Surrogate-model predictions

With ML-r2SCAN meta-GGA, we obtain for Y3Os3Si2B (P-62m) a K0 of 162 GPa.
Calculations on K6RbScMnTe6 (I4mm) with ML-r2SCAN+U yield a K0 of 16.4 GPa.
With ML-r2SCAN meta-GGA, we obtain for Mn2Co3IrAl2 (P-4m2) a K0 of 196 GPa.
Calculations on Ti₄Al₄Mo₂Au (C2/m) with ML-r2SCAN meta-GGA yield a K0 of 147 GPa.